ML-r2SCAN+U gives HgGe(SeO4)2 [R-3] a c-axis hole effective mass of 5 m_e. ML-r2SCAN gives Ti9V3Bi3Se26S2 [Cc] a c-axis hole effective mass of 4 m_e. ML-r2SCAN gives Li₂Ca₂NdYF₁₂ [No. 1] a c-axis hole effective mass of 12 m_e. ML-r2SCAN+rVV10 gives C₈H₆BaCl₂N₄ [No. 63] a c-axis hole effective mass of 1.5 m_e.